AlFe₅B₂As₂O₁₆ in No. 2, (102̄) face, from the bulk band edges
functional: ML-hybrid DFT (HSE06)
ionization potential: 6.27 eV

Th₃Si₅ in No. 87, (110) face
functional: ML-DFT (r2SCAN)
work function: 3.71 eV

Cu (001) on top of K-terminated cubic perovskite-type KMgF₃ (001)
functional: ML-r2SCAN+rVV10 with HSE06 band edges
electron barrier: 5.56 eV

C in the Al matrix (T = 500 K)
functional: ML-DFT (r2SCAN)
free energy of segregation to grain boundaries: -0.49 eV

Ti6ZnSb in P-6m2
functional: ML-r2SCAN+rVV10
bulk modulus: 123 GPa

Rb₂CuSn₃O₈ in No. 160
functional: ML-r2SCAN+U
electron effective mass: 2.59 m_e

single-layer WSi₂N₄/Td-WTe₂ interface
functional: ML-r2SCAN+rVV10
unrelaxed work of separation: 0.27 J/m²

Pd₃Ga in No. 71
functional: ML-DFT (r2SCAN)
estimated band gap: 0.00 eV

Ti₂Pd₃Zn in No. 99, (001) face
functional: ML-DFT (r2SCAN)
surface energy: 1.77 J/m2

Mg₃Rh₃Ge in No. 166
functional: ML-DFT (r2SCAN)
estimated band gap: 0.00 eV

amorphous SiO2/HfO2 with an oxide layer of 75% Ag and 25% Cs
functional: ML-DFT (r2SCAN)
remark: a learned potential made the glass; this method failed a lab check; the HfO2 is largely crystalline
threshold shift: -1.351 V

amorphous indium oxide
functional: ML-r2SCAN+rVV10
remark: a learned potential made the glass
density: 6.90 g/cm³

Y₄Ho₆Al₃B₃Au₆ in No. 87
functional: ML-DFT (r2SCAN)
plasma frequency: 1.91 eV

FeTaSe4 in P2/m
functional: ML-r2SCAN+rVV10
plasma frequency: 1.63 eV

Li₃BP₂O₈ in No. 131
functional: ML-DFT (r2SCAN)
formation energy: -2.51 eV/atom

amorphous B₀.₅₁Y₀.₃₅Na₀.₁₄O₁.₃₆
functional: ML-DFT (r2SCAN)
remark: a learned potential made the glass
static dielectric constant: 9.7

Ba₂Pt₃Ge in No. 25
functional: ML-DFT (r2SCAN)
plasma frequency: 3.24 eV

BaGdBiNiSe₆ in No. 1
functional: ML-hybrid DFT (HSE06)
electronic permittivity: 10.4

amorphous aluminum hafnium silicon oxynitride (Hf/(Al+Hf+Si) = 0.15, Si/(Al+Hf+Si) = 0.05, N/(N+O) = 0.3)
functional: ML-DFT (r2SCAN)
remark: a learned potential made the glass
static dielectric constant: 10.9

KSb₀.₇₅Nb₀.₂₅O₃/KNbO₃ interface on KNbO₃(001)
functional: an ML model of a dielectric-dependent hybrid+SOC
remark: this method failed a lab check
electron barrier from the first layer into the second: 0.30 eV

ScMg2Rh3 in P4/mmm
functional: ML-DFT (r2SCAN)
shear modulus: 64 GPa

LiAu₄InSn₆ in No. 69
functional: ML-DFT (r2SCAN)
formation energy: -0.11 eV/atom

MnCo₂Ag₁₂F₂₇ in No. 38
functional: ML-hybrid DFT (HSE06)
estimated band gap: 0.00 eV

SrRhCo₃ in No. 129, Sr vacancy diffusion, path: the easiest
functional: ML-r2SCAN on a learned potential's paths
migration barrier: 0.83 eV

cubic PbSe (111)/orthorhombic K₂PtS₂ (001) interface
functional: ML-r2SCAN+rVV10
remark: this method failed a lab check
work of separation: 0.72 J/m²

tetragonal Ba₂ZnN₂ (001)/trigonal CaMg₂Sb₂ (0001) interface
functional: ML-r2SCAN+rVV10
remark: this method failed a lab check
work of separation: 1.16 J/m²

HoCr4As4 in I4/m, (101) surface
functional: ML-RPBE
adsorption energy of CO by RPBE: -1.28 eV

Rh (001) on top of anti-CdI2-type Nb₂C (0001)
functional: ML-r2SCAN+rVV10
remark: this method failed a lab check
work of separation: 6.22 J/m²

SrMnGe in No. 129, at 300 K
functional: ML-DFT (r2SCAN)
isotopically pure lattice thermal conductivity: 5.7 W/(m K)

Ta₃Mn₆Zn₅B₉ in No. 8
functional: ML-DFT (r2SCAN)
bulk modulus: 165 GPa

two-layer HfTeSe
functional: ML-r2SCAN+rVV10
remark: this method failed a lab check
work of separation: 0.287 J/m²

YZn3N3 in P63/mmc, Ca on Y's site
functional: ML-hybrid DFT (HSE06)
remark: further charges may be stable
transition level above valence band (0/-1): 0.01 eV